Predictions of a model fitted to DFT for materials that may not exist (not calculations):

Formula, Space group, Case, Theory, Remark, Result
amorphous Ge14Si8Ga8Se70, -, -, an ML model of a learned potential, -, mass per unit volume 3.85 g/cm³
1L-WSSe (S side down)/Cu(100), -, -, ML-r2SCAN+rVV10 with HSE06 band edges, this method failed a lab check, ΦBn 0.50 eV
Sc6Ag35Ge8, Cmmm, "neutral Ag vacancy, Ag-rich", ML-DFT-r2SCAN, -, formation energy 0.24 eV
ordered CaIn0.5Ga1.5V2, "P-4m2, #115", -, ML-DFT-r2SCAN, -, ωp 1.99 eV